Approximate values from a learned model for real and hypothetical materials:

Sc7CrNi8B16 (Cm)
functional: ML-r²SCAN
αV/3 at room temperature: 7.8 ppm/K

ZnAl2S4 (Cmc21)
functional: ML-r2SCAN+rVV10
αV/3 at room temperature: 7.1 ppm/K

C1 Si7 (P3̄m1)
functional: ML-r²SCAN
αV/3 at room temperature: 3.3 ppm/K

Mo3Mg2O (P4132)
functional: ML-r2SCAN, quasi-harmonic to first order
direction-averaged linear expansion coefficient αL(300 K) computed with the r2SCAN functional: 8.1 ppm/K

Zr2Si (I4/mcm)
functional: ML-r2SCAN, quasi-harmonic to first order
direction-averaged linear expansion coefficient αL(300 K) computed with the r2SCAN functional: 7.0 ppm/K

Mg1 O6 Po1 Ra2 (Ima2)
functional: ML-r2SCAN, quasi-harmonic to first order
direction-averaged linear expansion coefficient αL(300 K) computed with the r2SCAN functional: 12.1 ppm/K

C1 Ga1 Sn3 (Pm3̄m)
functional: ML-r2SCAN, quasi-harmonic to first order
direction-averaged linear expansion coefficient αL(300 K) computed with the r2SCAN functional: 13.4 ppm/K

Bi4 Cd8 O20 Ti3 (P6₃mc)
functional: ML-r2SCAN, quasi-harmonic to first order
direction-averaged linear expansion coefficient αL(300 K) computed with the r2SCAN functional: 6.8 ppm/K

ZrC (P-6m2)
functional: ML-r²SCAN
αV/3 at room temperature: 5.6 ppm/K

Cu11 Mn1 Pt4 (I4/mmm)
functional: ML-r2SCAN, quasi-harmonic to first order
direction-averaged linear expansion coefficient αL(300 K) computed with the r2SCAN functional: 12.5 ppm/K

O9 Sr2 Ta5 (P4/mmm)
functional: ML-r²SCAN
αV/3 at room temperature: 6.6 ppm/K

O8 Sc2 W1 Zr1 (I4̄)
functional: ML-r²SCAN
αV/3 at room temperature: 9.1 ppm/K

In2 O7 Sn2 (Fd3̄m)
functional: ML-r²SCAN
αV/3 at room temperature: 9.3 ppm/K

B3 Mo2 (Cmcm)
functional: ML-r²SCAN
αV/3 at room temperature: 6.0 ppm/K

AlTlZn2Pd2Rh2 (P4mm)
functional: ML-r2SCAN, quasi-harmonic to first order
direction-averaged linear expansion coefficient αL(300 K) computed with the r2SCAN functional: 13.5 ppm/K

Ag2 S4 Sn1 Ti1 (Pmn2₁)
functional: ML-r2SCAN+rVV10
αV/3 at room temperature: 8.9 ppm/K